compound & space group & method & interband ε2 at 3 eV \\
\hline
InZrAs & I4/mmm, No. 139 & ML-r2SCAN & 17 \\
La2Zn2Sn & Cmmm & ML-r2SCAN & 11 \\
ScZr2Pt4Ge4 & Immm & ML-r2SCAN & 18 \\
GaCu5Pd6 & P2, No. 3 & ML-r2SCAN & 10 \\